Properties predicted by machine learning for materials that may not exist (not simulated directly)

## CsAlBr<sub>4</sub> (No. 62)
ML-r2SCAN+rVV10 results
atomic volume: 36.7 Å3/atom

## Cu<sub>6</sub>ZnAl (No. 187)
ML-r²SCAN results
lowest volume plasmon energy E<sub>p</sub>: 12.9 eV

## RbTl<sub>2</sub>Br<sub>3</sub> (No. 139)
ML-r2SCAN shifted to the HSE06 gap + SOC results
optical absorption edge at 10 μm⁻¹ (direct transitions only): 3.73 eV

## CdZnTe2 (I-42d), O on Te's site, in the growth that favours it most
ML-r2SCAN+rVV10 with HSE06 band edges results
remark: further charges may be stable
formation energy (charge -1, Fermi level at VBM): 3.29 eV

## PuTi2Ga2 (I4/mmm)
ML-r²SCAN results
maximum local magnetic moment: 5.0 μB

## La<sub>2</sub>CoRhO<sub>6</sub> (No. 14)
ML-r2SCAN+U results
largest gap in the vibrational density of states (VDOS): 24 cm-1

## LiCSO3F3 (P21/c)
ML-r2SCAN+rVV10 shifted to the HSE06 gap results
Abbe's number: 90

## W<sub>2</sub>Ni<sub>3</sub>Ir<sub>4</sub> (No. 12)
ML-r²SCAN results
minimum unscreened plasma energy over polarizations: 3.41 eV

## La<sub>3</sub>Y<sub>2</sub>Ga<sub>3</sub>Ni<sub>19</sub> (No. 25)
ML-r²SCAN results
energy of cohesion: 4.70 eV/atom

## Ra<sub>2</sub>ZnWO<sub>6</sub> (No. 225)
ML-r²SCAN results
m* (hole polaron): 4.2 m0

## Ni<sub>2</sub>InF<sub>7</sub> (No. 20)
ML-r²SCAN results
net magnetic moment μ: 0.000 μ_B/atom

## Ru<sub>4</sub>BeSi<sub>3</sub> (No. 156)
ML-r²SCAN results
formation energy with SOC: -0.61 eV/atom

## cubic BP(110)/cubic PbTiO<sub>3</sub>(110)
ML-r2SCAN+rVV10 with HSE06 band edges results
CBM of BP relative to PbTiO<sub>3</sub>: 1.25 eV

## Li<sub>2</sub>MgGeTe<sub>4</sub> (No. 82)
ML-HSE06+D3 results
predicted min. direct gap: 2.12 eV

## BaCa<sub>2</sub>(AsO<sub>4</sub>)<sub>2</sub> (No. 148)
ML-r²SCAN results
predicted slope of the minimum direct gap vs. ln(V/V<sub>0</sub>): -4.35 eV

## Sc<sub>2</sub>GeSe (No. 166)
ML-r²SCAN results
interband contribution to ε<sub>2</sub> at 2 eV: 13.2